GaCuV6 (Amm2, orthorhombic)
functional: ML-r²SCAN
plasma frequency: 2.44 eV

Al2Ni2Y (I-42m, tetragonal)
functional: ML-r²SCAN
plasma frequency: 4.66 eV

Ca2Ni5Zn5 (Pmmm)
functional: ML-r²SCAN
plasma frequency: 4.44 eV

MgNbAl16Fe8 (I4mm)
functional: ML-r²SCAN
plasma frequency: 2.07 eV

YPd12B4 (Im-3)
functional: ML-r²SCAN
plasma frequency: 3.31 eV

PtCuSe4 (C2/m, monoclinic)
functional: ML-r2SCAN+rVV10
plasma frequency: 3.96 eV

Sn13Ir4Sr3 (Pm-3n, cubic)
functional: ML-r²SCAN
plasma frequency: 2.29 eV

NiCo3GaV (C2/m, monoclinic)
functional: ML-r²SCAN
plasma frequency: 2.75 eV

ZnCo5Ta2B2 (Pm, monoclinic)
functional: ML-r²SCAN
plasma frequency: 2.06 eV

NaMn3Te6 (P-3m1)
functional: ML-r2SCAN+rVV10
plasma frequency: 2.88 eV

Ni4Mg2Si3 (Cmce, orthorhombic)
functional: ML-r²SCAN
plasma frequency: 4.15 eV

Li3Mg4Ga (R-3m)
functional: ML-r²SCAN
plasma frequency: 5.78 eV

Zn5Pt2Ga4 (P2/m, monoclinic)
functional: ML-r²SCAN
plasma frequency: 5.38 eV

LaIr2Ca5 (Immm)
functional: ML-r²SCAN
plasma frequency: 2.62 eV

Nb16Co3NiGe4Pt8 (P4/mmm)
functional: ML-r²SCAN
plasma frequency: 3.21 eV

RuNi6V2 (C2/m, monoclinic)
functional: ML-r²SCAN
plasma frequency: 2.99 eV

Pd3NiGa6Y (P3, trigonal)
functional: ML-r²SCAN
plasma frequency: 4.44 eV

Au3Ir3In2Mg7 (Cm, monoclinic)
functional: ML-r²SCAN
plasma frequency: 4.52 eV

GaCo2B2 (Cmmm, orthorhombic)
functional: ML-r2SCAN, from the Fermi surface
mean plasma frequency: 4.16 eV

PdZn2In3 (P2/c, monoclinic)
functional: ML-r2SCAN, from the Fermi surface
mean plasma frequency: 6.20 eV

Cu8Sb2B (Immm, orthorhombic)
functional: ML-r²SCAN
plasma frequency: 4.95 eV

La3Hf2Ir4 (C2/m)
functional: ML-r²SCAN
plasma frequency: 2.94 eV

Hf3Zn2Ag6 (P-3m1, trigonal)
functional: ML-r²SCAN
plasma frequency: 3.68 eV

La2SbP (P4/mmm, tetragonal)
functional: ML-r²SCAN
plasma frequency: 0.99 eV

Al4Ga2Zn (R-3m, rhombohedral)
functional: ML-r²SCAN
plasma energy in r2SCAN: 9.91 eV

Al6GaBa (P4/mmm, tetragonal)
functional: ML-r²SCAN
plasma frequency: 4.57 eV

InMg3Sr (I4mm, tetragonal)
functional: ML-r²SCAN
plasma frequency: 4.75 eV

Pd9Mn2Te (P4/mmm, tetragonal)
functional: ML-r²SCAN
plasma frequency: 3.46 eV

SrGe3In2 (C2/m, monoclinic)
functional: ML-r²SCAN
plasma energy in r2SCAN: 2.47 eV

GaCuNiCa (F-43m, cubic)
functional: ML-r²SCAN
plasma frequency: 6.24 eV

RhFeGe (P-62m, hexagonal)
functional: ML-r²SCAN
plasma frequency: 2.83 eV

Sr2Mg4Rh3Zn (P-4m2)
functional: ML-r²SCAN
plasma frequency: 3.69 eV